Machine-learning estimates for real and hypothetical materials

When a Ga0.0625In0.9375As/In0.4375Ga0.5625As0.3125Sb0.6875 heterostructure on InP(110) is calculated with ML-HSE06 + spin-orbit coupling, the estimated bandgap of In0.9375Ga0.0625As is 0.356 eV.
When an Al0.6875Ga0.3125As0.6875P0.3125/In0.375Al0.5Ga0.125As heterostructure on GaAs(110) is calculated with ML-HSE06 + spin-orbit coupling, the estimated bandgap of Al0.6875Ga0.3125As0.6875P0.3125 is 1.98 eV.
When an In0.4375Al0.5625As0.25P0.75/Cd0.125Mg0.875S0.9375Se0.0625 heterostructure on GaAs(001) is calculated with ML-HSE06 + spin-orbit coupling, the estimated bandgap of In0.4375Al0.5625As0.25P0.75 is 2.14 eV.
We ran ML-HSE06 + spin-orbit coupling on an In0.125Al0.75Ga0.125N/In0.25Al0.3125Ga0.4375N heterostructure on Al0.1875Ga0.8125N(0001) and found that its estimated bandgap of In0.125Al0.75Ga0.125N is 4.12 eV.